Estimates, from a fitted model

The ML-estimated formation enthalpy of LiMo<sub>2</sub>H<sub>2</sub> is on the order of -0.02 eV/atom.
The ML-estimated band-gap energy of Cs2Te2W2O13 is on the order of 2.95 eV.
The ML-estimated Young's modulus of Ti<sub>0.28</sub>Ta<sub>0.69</sub>V<sub>0.03</sub>N<sub>0.95</sub>C<sub>0.05</sub> is on the order of 480 GPa.
The ML-estimated shear wave velocity of Mn<sub>5</sub>Pt<sub>0.12</sub>P<sub>0.88</sub>B<sub>2</sub> is on the order of 3.6 mm/μs.
The ML-estimated volume per atom of NaCuCl4 is on the order of 25.3 Å³ per atom.
The ML-estimated electrical resistivity of Cu<sub>9</sub>Eu<sub>2</sub>Zn<sub>3</sub>As<sub>7</sub> is on the order of 477 μΩ cm.
The ML-estimated formation enthalpy of K<sub>2</sub>NaIO is on the order of -1.5 eV/atom.
The ML-estimated band-gap energy of BiSb<sub>0.99</sub>As<sub>0.01</sub>Te<sub>2</sub>S is on the order of 0.15 eV.